| Formula | Method | Valence band step from Bi₂O₂Te to K₃OI [eV] |
|---|---|---|
| Pm3̄m K₃OI (110)/I4/mmm Bi₂O₂Te (101) heterostructure | ML-r²SCAN+rVV10 with HSE06 band edges | -0.43 |